Output of a DFT surrogate for real and hypothetical materials (not first-principles results).

Within ML-r2SCAN, Li$_2$ScHfN$_3$ (lithium scandium hafnium nitride) in No. 10 (remark: without LO-TO splitting) is found to have a highest zone-center phonon frequency of 707 cm-1.